ML-r²SCAN+rVV10 gives ML bismuth telluride in contact with nickel(111) an unrelaxed work of separation W_sep of 1.5 J/m2.

ML-r²SCAN gives the (1 0 0) face of Y₂Hf₂O₇ in Amm2, orthorhombic an E_surf of 1.2 J/m2.

ML-r²SCAN predicts that the (112̄2) face of Y₅AgPb₃ in P6₃/mcm, hexagonal has an E_vac − E_F of 3.5 eV.

ML-r²SCAN gives Sr3CaAu in Cm a free-carrier plasma frequency of 2.1 eV.

ML-r²SCAN+rVV10 predicts that amorphous Sb55As14Sn7Te24 (remark: a learned potential made the glass) has a Young's modulus of 29 GPa.

ML-r²SCAN, quasi-harmonic to first order gives MgFe₂PdO₆ in R3, rhombohedral an average linear CTE at 300 K (r2SCAN) of 7 ×10⁻⁶ K⁻¹.

ML-r²SCAN+rVV10 predicts that cubic Ta₃Al₂C(110) on a trigonal tantalum hemicarbide (011̄1) substrate, coincidence cell 2 (remark: this method failed a lab check) has a separation work of 4.1 J/m2.

ML-r²SCAN gives Mn3Fe3Ni2Rh2Au2 in P42/mcm a G-modulus of 70 GPa.